| Compound | Space group | Theory | Plasma frequency [eV] |
|---|---|---|---|
| CaCeBi | No. 6 | ML-r2SCAN+rVV10 | 0.72 |
| Sc₈Zn₁₂Ga₉Pd₃ | No. 152 | ML-r²SCAN | 2.63 |
| SrCa2Pd2 | C2/c | ML-r²SCAN | 2.81 |
| Ca5Y3Mg2Ga2Rh6 | Cmce | ML-r²SCAN | 2.45 |
| Ba₁₆Ce₃₂In₇AgGe₂₄ | No. 115 | ML-r²SCAN | 0.88 |
| BaSr₂Ni₃ | No. 123 | ML-r²SCAN | 2.87 |
| Ca₂Mg₄In₃Co₃ | No. 216 | ML-r²SCAN | 2.03 |
| LaCeSc₂C₄ | No. 3 | ML-r2SCAN+rVV10 | 1.43 |
| NbC₂ | No. 227 | ML-r²SCAN | 6.44 |
| Mg₂Zr₂Ga₄PdAu | No. 8 | ML-r²SCAN | 3.41 |
| Ta₄Ni₂C | No. 227 | ML-r²SCAN | 1.97 |
| Fe₅Ru₂Al | No. 139 | ML-r²SCAN | 3.87 |
| Ca₂PtGa₃ | No. 69 | ML-r²SCAN | 4.48 |
| LaAu₄Rh₂ | No. 65 | ML-r²SCAN | 4.26 |
| MgAg₂Au | No. 123 | ML-r²SCAN | 8.17 |
| Ta₂RhAu | No. 99 | ML-r²SCAN | 4.31 |